{"formula": "Ir3YB2", "sg": "P6/mmm, No. 191", "xc": "ML-r2SCAN meta-GGA", "ρ(300 K) [μΩ·cm]": 50}
{"formula": "CuCoNb6O2", "sg": "R-3m, No. 166", "xc": "ML-r2SCAN meta-GGA", "ρ(300 K) [μΩ·cm]": 125}